Machine-learning estimates

ML-r²SCAN+rVV10 with HSE06 band edges gives Zr(0001) on BaWO4(001) (scheelite structure) an electron barrier of 1.33 eV.

ML-r2SCAN predicts that hexagonal Be3GeTa2 (space group P63/mmc) has a shear modulus of 152 GPa.

ML-r²SCAN+rVV10 gives glassy Ag35Sb15Se50 (remark: a learned potential made the glass) a density of 6.53 g/cm³.

ML-r2SCAN gives tetragonal AsPdTl (space group P4/nmm) a bulk modulus of 36.6 GPa.

ML-r2SCAN gives monoclinic Cu2Mn2O3 (space group C2/m) a hole mass of 2.53 m_e.

ML-r²SCAN+rVV10 gives 1L HfS2 on a WSi2 (110) electrode a unrelaxed work of separation of 0.80 J/m².

ML-r²SCAN+rVV10 with HSE06 band edges gives orthorhombic perovskite-structured LaInO3 (010) covered by TiN (001) an electron barrier of 1.00 eV.

ML-r2SCAN predicts that orthorhombic AlOs2Sm2 (space group Immm) (remark: 4f levels left out) has a predicted band gap of 0.00 eV.